These calculated values have been blurred a little, so none is exact

Crystal	Symmetry	Case	Functional	Remark	Result
wurtzite GaN	-	nearest-neighbor pair of interstitial nitrogen and substitutional scandium on the gallium sublattice	approximate HSE06	-	+1/0 thermodynamic level below the CBM 1.41 eV
4H-SiC	-	Sc_Si substitution	approximate HSE06	-	energy of the 0/-1 transition below the conduction band bottom 2.86 eV
wurtzite AlN	-	substitutional sulfur on the nitrogen sublattice	approximate HSE06	at or just beyond a band edge in HSE06	0/-1 level below the conduction band minimum 0.55 eV
beta-Ga2O3	-	C on O's site next to F on O's site	approximate HSE06	the host may rearrange around C_O–F_O(+3)	energy of the +3/+1 transition below the conduction band bottom 2.18 eV
2H-WSe2	-	vacancy on the tungsten site beside a Cl_Se substitution	approximate HSE06	at or just beyond a band edge in HSE06	transition level below conduction band (+1/0) 1.02 eV
Si2N2O	Cmc21	vacancy on the oxygen site paired with the silicon vacancy	approximate HSE06	-	ε(-1/-2) measured down from the conduction band edge 3.37 eV